At the ML-r²SCAN+rVV10 level, amorphous Ga26Sb28Se46 (remark: a learned potential made the glass) shows a dens. of 5.21 g/cc.
At the ML-DFT (r2SCAN) level, one indium and one titanium atom with their lattice sites swapped in InNTi₃ (Pm3̄m, #221) (charge: 0) shows a formation energy of a close antisite pair of 3.19 eV.
According to ML-r²SCAN+rVV10, amorphous Ti94Zr6 oxynitride with 35% N (remark: a learned potential made the glass) has a formation energy E_f of -2.59 eV atom⁻¹.
At the ML-DFT (r2SCAN) level, barium cuprate (R3̄m, #166) shows an α_V/3 at 300 K of 8.1 ppm/°C.
At the ML-DFT (r2SCAN) level, Ni₂Si₃W (Pmc2₁, #26) shows a plasma frequency of 3.35 eV.
At the ML-r²SCAN+rVV10 level, HfSi2S8 (C2/m) shows an effective mass of electrons of 0.81 m0.
At the ML-DFT (r2SCAN) level, CeRb₃Sb₂ (P3̄m1, #164) shows a formation energy of -0.77 eV atom⁻¹.
At the ML-r²SCAN+rVV10 level, Ag₂F(011̄1)/PtO₂(100) (remark: this method failed a lab check) shows a W_sep of 1.72 J/m2.
According to an ML model of a dielectric-dependent hybrid+SOC, Ca0.5Pb0.5ZrO3/Sr0.5Pb0.5SnO3 on SrSnO3(001) (remark: this method failed a lab check) has an electron barrier from Ca₀.₅Pb₀.₅ZrO₃ into Sr₀.₅Pb₀.₅SnO₃ of -1.68 eV.
According to ML-r²SCAN+rVV10, melt-quenched amorphous TiO₂-BaO-Nb₂O₅ (36.2 mol% BaO and 13 mol% Nb₂O₅, balance TiO₂) (remark: a learned potential made the glass) has a Young's modulus E of 68 GPa.
At the ML-DFT (r2SCAN) level, the (102) surface of Mg14AuInS16 (I-42m) shows a surface formation energy of 0.64 J/m2.
According to ML-r²SCAN+rVV10, melt-quenched amorphous Si₀.₈₆Zr₀.₁₄OxNy (N/(N+O) = 0.57) (remark: a learned potential made the glass) has a formation energy E_f of -1.88 eV atom⁻¹.
According to ML-r²SCAN with HSE06 band edges, Pa-site Ge (Ge_Pa) in PaPo₂ (P3̄m1, #164) (remark: further charges may be stable) has an ε(0/1-) − E_v of 0.61 eV.
At the ML-DFT (r2SCAN) level, Nb and Sr on each other's sites in Sr5Nb5N17 (Pnnm) (charge: 0) shows a formation energy of a close antisite pair of 4.42 eV.
According to ML-DFT (r2SCAN), AlFeNi₂Rh₂ (P4/mmm, #123) has a plasma frequency of 4.34 eV.
According to ML-DFT (r2SCAN), crystalline Nb₃AlN₄ on an a-HfO₂ substrate, interfacial oxygen 4.5 nm⁻² (remark: a learned potential made the glass; this method failed a lab check) has an effective work function of the metal on the dielectric of 4.46 eV.